# Predictions of a model fitted to DFT for real and hypothetical materials (not simulated directly)

formula  method  remark  φ$_{Bn}$ [eV]
AuSn (0001)/AlSb (111)B interface, coincidence cell 2  ML-r2SCAN+rVV10 with HSE06 band edges  this method failed a lab check  1.08
hexagonal NbN (10-10)/NiSi$_{3}$P$_{4}$ (102) interface  ML-r2SCAN+rVV10 with HSE06 band edges  this method failed a lab check  0.36
YB$_{4}$ (110)/MgB$_{4}$ (101) interface  ML-r2SCAN+rVV10 with HSE06 band edges  this method failed a lab check  0.84
LaB$_{6}$ (111)/KN$_{3}$ (112) interface  ML-r2SCAN+rVV10 with HSE06 band edges  this method failed a lab check  2.30
Pd$_{3}$Sn (111)/LaSF (001) interface  ML-r2SCAN+rVV10 with HSE06 band edges  this method failed a lab check  -0.02
Pd$_{7}$Se$_{4}$ (100)/CdCN$_{2}$ (01-12) interface  ML-r2SCAN+rVV10 with HSE06 band edges  this method failed a lab check  2.40
Nb (110)/SrCuAs (10-12) interface  ML-r2SCAN+rVV10 with HSE06 band edges  this method failed a lab check  0.40
Pm-3m ScPd3(110) on R-3c LaAlO3(01-12)  ML-r2SCAN+rVV10 with HSE06 band edges  this method failed a lab check  2.21
Fe (110)/Bi$_{12}$SiO$_{20}$ (110) interface  ML-r2SCAN+rVV10 with HSE06 band edges  this method failed a lab check  1.33
ScGe (010)/Sm$_{2}$O$_{2}$S (0001) interface  ML-r2SCAN+rVV10 with HSE06 band edges  this method failed a lab check; 4f levels left out  0.66
LaMg$_{3}$ (111)/BiGaO$_{3}$ (010) interface  ML-r2SCAN+rVV10 with HSE06 band edges  this method failed a lab check  0.08
Ir$_{3}$Si (001)/SrY$_{2}$O$_{4}$ (001) interface  ML-r2SCAN+rVV10 with HSE06 band edges  this method failed a lab check  2.26
HoAs (100)/LaBO$_{3}$ (011) interface  ML-r2SCAN+rVV10 with HSE06 band edges  this method failed a lab check; 4f levels left out  2.91
Cr$_{2}$AlC (10-10)/GdGaO$_{3}$ (100) interface  ML-r2SCAN+rVV10 with HSE06 band edges  this method failed a lab check; 4f levels left out  1.66
Bi$_{2}$Ir$_{2}$O$_{7}$ (100)/t-HfO$_{2}$ (001) interface  ML-r2SCAN+rVV10 with HSE06 band edges  this method failed a lab check  2.94
Ru$_{2}$Si (100)/ScAl$_{3}$N$_{4}$ (010) [wurtzite (11-20)] interface  ML-r2SCAN+rVV10 with HSE06 band edges  this method failed a lab check  2.53
Im-3m Nb(100) on Pmn21 Cu3PSe4(110)  ML-r2SCAN+rVV10 with HSE06 band edges  this method failed a lab check  0.69
CuAu$_{3}$ (111)/MoO$_{3}$ (100) interface  ML-r2SCAN+rVV10 with HSE06 band edges  this method failed a lab check  0.27
Pd$_{4}$Se (001)/SrCaGe (100) interface  ML-r2SCAN+rVV10 with HSE06 band edges  this method failed a lab check  0.55
Fe$_{2}$B (001)/cubic GeTe (100) interface  ML-r2SCAN+rVV10 with HSE06 band edges  this method failed a lab check  0.29
TaSe$_{3}$ (10-2)/BaMg$_{2}$Sb$_{2}$ (0001) interface  ML-r2SCAN+rVV10 with HSE06 band edges  this method failed a lab check  1.18
TaSe$_{3}$ (001)/InF$_{3}$ (0001) interface  ML-r2SCAN+rVV10 with HSE06 band edges  this method failed a lab check  1.29
CuAu (001)/6H SiC (10-10) interface  ML-r2SCAN+rVV10 with HSE06 band edges  this method failed a lab check  1.69
Pm-3m LaB6(111) on P4mm PbTiO3(100)  ML-r2SCAN+rVV10 with HSE06 band edges  this method failed a lab check  0.33